| formula | space group | functional | hole density-of-states effective mass [m₀] |
|---|---|---|---|
| C$_{18}$H$_{16}$Br$_{2}$N$_{4}$ | P2$_{1}$/c | ML-r2SCAN+rVV10 | 7.5 |
| Sr10H18F2O7Zn | P-1 | ML-r2SCAN+rVV10 | 8.6 |
| ZnGa2Se4 | I-4 | ML-r2SCAN meta-GGA | 1.93 |
| FeAgTeO$_{6}$ | P312 | ML-r2SCAN+U | 3.54 |
| Rb$_{2}$GeI$_{2}$Cl$_{2}$ | I4/mmm | ML-r2SCAN+rVV10 | 0.68 |
| Ru$_{2}$N$_{2}$BrCl | Pmm2 | ML-r2SCAN+rVV10 | 2.26 |
| Tl2NiTiO6 | C2 | ML-r2SCAN+U | 4.5 |
| PaCs$_{2}$F$_{7}$ | C2/c | ML-r2SCAN meta-GGA | 16.2 |
| Sn$_{2}$CuCo$_{3}$Ba$_{2}$S$_{8}$ | P1 | ML-r2SCAN+rVV10 | 4.0 |
| TaBaLi$_{5}$P$_{4}$ | Cc | ML-r2SCAN meta-GGA | 2.34 |
| Ni2MoO6 | P1 | ML-r2SCAN+U | 6.1 |
| FeAs$_{2}$F$_{12}$ | P$\bar{1}$ | ML-r2SCAN+U+rVV10 | 28.7 |
| FeLiK$_{2}$F$_{6}$ | Fm$\bar{3}$m | ML-r2SCAN+U | 11.1 |
| ThCaRb$_{2}$S$_{4}$ | P2/m | ML-r2SCAN+rVV10 | 2.16 |
| Cu$_{3}$Ga$_{4}$ZnMn$_{6}$Mg$_{2}$O$_{24}$ | P6$_{3}$/mcm | ML-r2SCAN+U | 5.4 |
| CsMgNiF5 | Imma, orthorhombic | ML-r2SCAN meta-GGA | 10.2 |
| NdY3O6 | P21/m | ML-r2SCAN meta-GGA | 2.89 |
| MoWCa$_{2}$O$_{6}$ | P2$_{1}$/c | ML-r2SCAN+U | 4.3 |
| Cd$_{2}$Cs$_{2}$Te$_{3}$ | C2/c | ML-r2SCAN+rVV10 | 1.59 |
| H$_{34}$C$_{29}$N$_{2}$O$_{10}$ | P2$_{1}$2$_{1}$2$_{1}$ | ML-r2SCAN+rVV10 | 10.6 |
| RuAg$_{3}$Sr$_{2}$O$_{6}$ | C2/m | ML-r2SCAN meta-GGA | 4.4 |
| Mg2AlSbO6 | Fm-3m | ML-r2SCAN meta-GGA | 7.1 |
| RbFeC$_{2}$O$_{6}$ | R$\bar{3}$ | ML-r2SCAN+U | 9.0 |
| SrRb$_{2}$Cl$_{5}$ | I4mm | ML-r2SCAN+rVV10 | 7.5 |
| Bi$_{3}$AsTe$_{3}$ | P2$_{1}$/m | ML-r2SCAN+rVV10 | 0.61 |
| C$_{11}$H$_{12}$FClN$_{4}$S$_{3}$ | P1 | ML-r2SCAN+rVV10 | 8.0 |
| Cs$_{2}$PoCl$_{6}$ | Fm$\bar{3}$m | ML-r2SCAN+rVV10 | 8.4 |
| LaMg$_{2}$SbO$_{6}$ | R$\bar{3}$ | ML-r2SCAN meta-GGA | 7.8 |
| ErHP4O12 | Pca21 | ML-r2SCAN meta-GGA | 15.2 |
| HgIrCl | Pmna | ML-r2SCAN+rVV10 | 1.36 |
| Ag$_{2}$RbPSe$_{4}$ | I$\bar{4}$2m | ML-r2SCAN+rVV10 | 0.64 |
| Zr$_{4}$Ag$_{2}$O$_{9}$ | C2/m | ML-r2SCAN meta-GGA | 8.0 |